# Output of a DFT surrogate for materials that may not exist (not calculations)

amorphous SiO2/HfO2 with an oxide layer of 75% Y and 25% Ge | ML-DFT-r2SCAN (remark: a learned potential made the glass; this method failed a lab check; the HfO2 is largely crystalline) | threshold voltage shift: -0.31 V